According to ML-r2SCAN+rVV10, SrHgSiS4 (R-3) has a valence-band hole effective mass of 1.75 m₀. According to ML-r2SCAN+rVV10, ZnGa2Se3S (P1) has a valence-band hole effective mass of 0.69 m₀. According to ML-DFT (r2SCAN), LiAgY2O4 (P2/m) has a valence-band hole effective mass of 2.03 m₀. At the ML-DFT (r2SCAN) level, RbBeH3 (I-4) shows a valence-band hole effective mass of 2.22 m₀. According to ML-r2SCAN+U, AcFeWS6 (P312) has a valence-band hole effective mass of 1.65 m₀. According to ML-r2SCAN+U, In2MoSbO8 (P3m1) has a valence-band hole effective mass of 4.4 m₀. According to ML-HSE06 with spin-orbit coupling where it matters, averaged at 300 K, over all directions, Te3Mo2W2S5 (Pmc21) has a ⟨m_h*⟩ (HSE06) of 0.66 m₀. At the ML-r2SCAN+rVV10 level, NaGeI2Br (I4/m) shows a valence-band hole effective mass of 0.43 m₀. According to ML-r2SCAN+rVV10, Ra4As2BrCl (P2/m) has a valence-band hole effective mass of 4.2 m₀. At the ML-r2SCAN+rVV10 level, C15H11BrO3Ta (P-1) shows a valence-band hole effective mass of 11.2 m₀. According to ML-DFT (r2SCAN), GaH6C10N9 (Cmcm) has a valence-band hole effective mass of 6.4 m₀. According to ML-r2SCAN+U, KCo(CO3)2 (R-3) has a valence-band hole effective mass of 5.7 m₀. At the ML-r2SCAN+rVV10 level, KNa2BiBr6 (R3) shows a valence-band hole effective mass of 9.6 m₀. At the ML-r2SCAN+rVV10 level, K2ZrS4 (Pbca) shows a valence-band hole effective mass of 2.34 m₀. At the ML-r2SCAN+U+rVV10 level, Rb6Pu3FeCl18 (P1) shows a valence-band hole effective mass of 29.4 m₀. According to ML-DFT (r2SCAN), Sr5(BO3)3Cl (C2221) has a valence-band hole effective mass of 3.4 m₀. According to ML-DFT (r2SCAN), AgCd2InS4 (Pmn21) has a valence-band hole effective mass of 1.16 m₀. According to ML-r2SCAN+rVV10, KTl2TaO4 (Pmn21) has a valence-band hole effective mass of 1.26 m₀. At the ML-DFT (r2SCAN) level, AgPdRhF6 (P42nm) shows a valence-band hole effective mass of 8.2 m₀. At the ML-r2SCAN+U+rVV10 level, Bi(NH3)3Br3 (P-1) shows a valence-band hole effective mass of 3.00 m₀. According to ML-r2SCAN+rVV10, K2SrGeTe4 (I-42m) has a valence-band hole effective mass of 0.80 m₀. According to ML-DFT (r2SCAN), DyLuO2S (P3m1) has a valence-band hole effective mass of 1.08 m₀. At the ML-r2SCAN+rVV10 level, Fr2NiBr3Cl (Immm) shows a valence-band hole effective mass of 1.96 m₀. At the ML-r2SCAN+rVV10, without spin-orbit coupling, averaged at 300 K, over all directions level, LiH20C10NO4 (P63/mmc) shows an avg. m_h* of 6.0 m₀. At the ML-DFT (r2SCAN) level, CaY2O6 (P-31m) shows a valence-band hole effective mass of 2.88 m₀. According to ML-r2SCAN+rVV10, C26H22Cu3I8O10 (P-1) has a valence-band hole effective mass of 6.7 m₀. According to ML-DFT (r2SCAN), Cu2CdSiSe4 (R-3m) has a valence-band hole effective mass of 0.81 m₀. According to ML-r2SCAN+rVV10, RbK2InBr6 (R-3) has a valence-band hole effective mass of 7.8 m₀. According to ML-r2SCAN+rVV10, CsGaSe2 (P-3m1) has a valence-band hole effective mass of 1.18 m₀. At the ML-r2SCAN+U level, NiNbF6 (R-3) shows a valence-band hole effective mass of 21.8 m₀. At the ML-r2SCAN+U level, Dy6Fe2S3OF16 (P-1) shows a valence-band hole effective mass of 4.9 m₀. At the ML-r2SCAN+rVV10 level, Na3NbInI6Cl2 (P63/m) shows a valence-band hole effective mass of 4.4 m₀.